Approximate values: calculated results with some random noise added.

For vacancy-mediated vanadium diffusion on the rhodium sublattice in fcc Rh (Fm-3m), the approximate DFT-r2SCAN highest transition-state energy among solute hops is about 1.69 eV.
In approximate DFT-r2SCAN, the highest transition-state energy among solute hops associated with migration of the Sn_{C}–v_{C} pair in diamond-cubic C (Fd-3m, -2 charge state) (remark: r2SCAN's barrier changed by -0.90 eV from the smaller supercell to the larger, so it may not be converged in the cell's size) is 10.50 eV.
Approximate DFT-HSE06 highest transition-state energy among solute hops for migration of the Mg_{Al}–v_{Al} pair in zinc-blende AlAs (F-43m, -4 charge state) (remark: The guest and the vacancy have formal charges of one sign, so they may repel, and be kept together only by the definition; In r2SCAN a form with the empty site further from the guest, or the host further rearranged, lies up to 0.3 eV below the lowest compact form; The r2SCAN search in 216 sites also met a path whose top is at only about 1.5 eV): 0.69 eV.
The approximate DFT-r2SCAN number for the highest transition-state energy among solute hops of migration of the N_{O}–v_{O} pair in wurtzite BeO (P6₃mc, +1 charge state) is about 1.71 eV.
The predicted highest transition-state energy among solute hops for migration of the Co_{Ti}–v_{Ti} pair in rock-salt TiC (Fm-3m) (remark: The search reached its limit of time before it had tried every likely hop, so a lower path is likelier than usual; The C atoms round a vacancy of Ti can bond to each other in many ways, of which a search meets only some), using approximate DFT-r2SCAN, is about 6.26 eV.
For migration of the N_{S}–v_{S} pair in bulk 2H-MoS₂ (P6₃/mmc, -1 charge state, unpaired electrons: 2), the highest transition-state energy among solute hops at the approximate DFT-HSE06 level of theory is 2.5 eV.
The approximate DFT-r2SCAN data give the highest transition-state energy among solute hops for vacancy-mediated vanadium diffusion on the nickel sublattice in fluorite-type NiSi₂ (Fm-3m) (remark: The search reached its limit of time before it had tried every likely hop, so a lower path is likelier than usual; The final single points moved r2SCAN's barrier by +0.37 eV, so it depends on the k-points, or on which electronic state a run finds; In r2SCAN the search met a form with two or more host atoms on other elements' sites, 2.4 eV under the path's top) as about 3.42 eV.
For migration of the Sn_{In}–v_{In} pair in zinc-blende InP (F-43m, -2 charge state), the approximate DFT-r2SCAN highest transition-state energy among solute hops is about 2.3 eV.
Modelling migration of the Sn_{Si}–v_{Si} pair in 4H-SiC (P6₃mc, neutral, unpaired electrons: 2) with approximate DFT-r2SCAN, one finds that the highest transition-state energy among solute hops is about 4.74 eV.
Based on approximate DFT-HSE06, the highest transition-state energy among solute hops for migration of the Cl_{Te}–v_{Te} pair in zinc-blende CdTe (F-43m, +3 charge state) (remark: The guest and the vacancy have formal charges of one sign, so they may repel, and be kept together only by the definition; The lowest form's or the saddle's largest moves, in the smaller cell and then in HSE06, add up to over 0.8 Å, so HSE06's value is less sure) is estimated at about 0.49 eV.
For Si migration by the vacancy mechanism in AlN (P63mc, wurtzite, on Al's site, paired with a vacancy of Al, charge -2), approximate DFT-r2SCAN gives the highest transition-state energy among solute hops as about 3.5 eV.
For a system consisting of migration of the Si_{Ta}–v_{Ta} pair in rock-salt TaC (Fm-3m) (remark: The lowest form has the vacancy as far from the guest as the definition allows, so they may repel, and be kept together only by the definition), the approximate DFT-r2SCAN highest transition-state energy among solute hops is about 0.92 eV.
Property: highest transition-state energy among solute hops; system: N migration by the vacancy mechanism in Al2O3 (C2/m, θ-phase, on O's site, paired with a vacancy of O, charge -1) (remark: At the highest saddle the closed shell isn't the lowest electronic state); approximate DFT-HSE06 value: 3.8 eV.
The approximate DFT-r2SCAN functional places the highest transition-state energy among solute hops for migration of the Al_{Zr}–v_{Zr} pair in monoclinic ZrO₂ (P2₁/c, -5 charge state) (remark: The guest and the vacancy have formal charges of one sign, so they may repel, and be kept together only by the definition) at about 1.31 eV.
Applied to migration of the Cl_{O}–v_{O} pair in zircon-type HfSiO₄ (I4₁/amd, +3 charge state), approximate DFT-r2SCAN gives the highest transition-state energy among solute hops as about 3.30 eV.
